Machine-learning estimates, not calculations

cubic LaSb (100) covered by hexagonal Nb3Se4 (10-10) was studied in estimated r2SCAN+rVV10, where its interfacial work of separation equals 1.02 J/m^2.
Within estimated r2SCAN+rVV10, P6/mmm HfB2(10-11) on R-3m Bi2Te3(0001) (remark: this method failed a lab check: work of separation) is found to have an interfacial work of separation of 0.97 J/m^2.